Estimates, from a fitted model

- Mg$_{0.97}$Mn$_{0.03}$O$_{2}$H$_{2}$: ML-estimated elastic constant C11 ~ 160 gigapascals